ML-r²SCAN+rVV10 gives CFO₃RbZn [No. 188] a magnetic moment per atom of 0.000 μB/atom. ML-r²SCAN+rVV10 predicts that Bi₂Cs [No. 191] has a magnetic moment per atom of 0.000 μB/atom.